LaPtZr2 (100) surface (space group No. 86) / ML-r2SCAN / surface energy per unit area: 1.29 J/m^2
Th2SiH2S (space group P-6m2) / ML-vdW-DF3-opt2 / predicted band gap: 0.00 eV
orthorhombic AlInN2(010) [wurtzite (10-10)]/α-Po(100) junction / ML-r2SCAN+rVV10 (remark: this method failed a lab check) / work of separation: 1.13 J/m^2
AgScSe2 (space group No. 166), Se-on-Sc antisite defect / ML-r2SCAN with HSE06 band edges (remark: further charges may be stable) / (0/-1) acceptor level above the valence band: 0.54 eV
Sr9Si2Ge4O21 (space group I4/mmm), interstitial O / ML-r2SCAN with HSE06 band edges (remark: further charges may be stable) / (+1/0) donor level above the valence band: 0.59 eV
Bi4P6S18 (space group No. 14) / ML-HSE06+D3 / predicted band gap: 2.63 eV
1L MoTe2 supported on Tl(0001) / ML-r2SCAN+rVV10 / ideal work of separation (unrelaxed): 0.48 J/m^2
PdTa2O7 (space group P-1), F on O's site, in the growth that favours it most / ML-r2SCAN+rVV10 with HSE06 band edges (remark: further charges may be stable) / formation energy with the Fermi level at midgap: -0.12 eV
ZnSe(001)/YS interface / ML-r2SCAN with HSE06 band edges (remark: this method failed a lab check) / n-type Schottky barrier height: 0.80 eV
LiMgO4V (110) surface (space group No. 91) / ML-r2SCAN+U / ionization potential: 6.83 eV
V2O5 (vanadia) (space group No. 15), O vacancy migration, ion charge: -2, path: the easiest / ML-r2SCAN on a learned potential's paths / diffusion barrier: 0.88 eV
amorphous Ge29Si14Ga8Te30Se19 / ML-r2SCAN+D3 (remark: a learned potential made the glass) / E_form: -0.07 eV atom⁻¹